Approximate values: calculated results with some random noise added.

What does approximate HSE06 give for the transition level ε(0/−) measured from the VBM of a Ga–B defect pair (Ga_i–B_Ga) in gallium nitride (GaN) (remark: the host may rearrange around B_Ga–Ga_i(-1))? 2.96 eV.
Entry for Li as an interstitial at the interface of Si0.5Ge0.5 on Ge(001) (1.55×10¹⁴ per cm²) (remark: the alloy is an ordered stand-in): approximate HSE06 segregation energy E_seg from the Si0.5Ge0.5 interior = 0.06 eV.
Note on a vacancy–Sb defect pair (VO–SbGe) in argutite (germanium dioxide): E_bind for Sb_Ge[+] + V_O[0] ⇌ (Sb_Ge–V_O)[+] (positive = bound) with approximate HSE06 is 1.2 eV.
As for monolayer ZrSe3 on Pt(111) (remark: the sheet didn't stay whole; this method failed a lab check: a barrier's change between two contacts, against spectra), the electron barrier height with approximate r2SCAN+rVV10 with HSE06 band edges comes out at 0.7 eV.
Approximate r²SCAN dopant energy on the Ge sublattice deep inside Si0.75Ge0.25, relative to the primary interface site for the Si0.75Ge0.25/Si(001) heterojunction with S on an interfacial Ge or Si site (1.69×10¹⁴ atoms/cm²) (remark: the alloy is an ordered stand-in): about 0.01 eV.
Here the E_bind for E_F = E_v + E_g/2 (positive = bound) for F on O's site next to interstitial F in alpha-quartz SiO2 (P3221) (remark: F_i can rearrange into a lower defect) is given by approximate HSE06 as about 3.22 eV.
For O as an interstitial at the interface of Ge on Si(110) (1.59×10¹⁴ per cm²), the shift in the band lineup of Ge with respect to Si expected from approximate HSE06 is 0.02 eV.
Within approximate r2SCAN+rVV10, the work of separation (WoS) for YB2(11-20) on top of ZnFe2O4(100) (remark: this method failed a lab check: work of separation) comes to about 3.5 J/m2.
For the energy of the highest-lying transition state in which the impurity atom moves of vacancy-mediated F diffusion on the N sublattice in disilicon dinitride oxide (Si2N2O) (Cmc21, No. 36, orthorhombic, triply positive) (remark: r2SCAN's barrier changed by -0.31 eV from the smaller supercell to the larger, so it may not be converged in the cell's size; The guest and the vacancy have formal charges of one sign, so they may repel, and be kept together only by the definition; At the highest saddle the closed shell isn't the lowest electronic state), approximate HSE06 yields about 4.36 eV.
For vacancy-mediated W diffusion on the Ru sublattice in ruthenium (Ru), the energy of the highest-lying transition state in which the impurity atom moves expected from approximate r²SCAN is 1.8 eV.
Here the valence band offset (Si0.5Ge0.5 relative to Si) for the Si0.5Ge0.5-on-Si(001) heterojunction (remark: the alloy is an ordered stand-in) is given by approximate r²SCAN as 0.50 eV.
Entry for vacancy-mediated In diffusion on the Be sublattice in beryllium oxide (BeO) (P63mc, No. 186, wurtzite, singly negative): approximate r²SCAN upper limit of the migration energy for three-dimensional diffusion = 2.4 eV.
Modelling AlN(0001)A with a WS2(0001) overlayer with approximate r2SCAN+rVV10 with HSE06 band edges, one finds that the conduction band offset (WS2 relative to AlN) is -3.63 eV.
Modelling W dissolved in Ta at 500 K with approximate r²SCAN, one finds that the most negative segregation energy is 0.4 eV.
If you need the metastable transition level ε(0/−) measured down from the CBM for Si on Y's site next to interstitial O in cubic Y2O3 (Ia-3) (remark: the host may rearrange around Si_Y–O_i(0)), approximate HSE06 gives about 4.5 eV.
The predicted segregation energy with respect to a bulk site for Se substituting for Ge on the film side of the interface between Ge and amorphous Ti0.50Ge0.50 (sample 1, site 2, coordinated by 3 Ti and 2 Ge), using approximate r2SCAN (VASP, relaxed), is -2.5 eV.
At the approximate HSE06 level, the E_bind for neutral defects (positive = bound) for an O–O defect pair (O_i–O_i) in silicon (Si) is about 0.36 eV.
The value we adopt for the approximate HSE06 transition level ε(2−/4−) measured from the VBM of a Sn–Ba defect pair (SnHf–BaHf) in monoclinic hafnium oxide (P21/c, No. 14) (remark: some electrons of Ba_Hf–Sn_Hf(-4) may be the host's own; the host may rearrange around Ba_Hf–Sn_Hf(-4)) is about 4.9 eV.
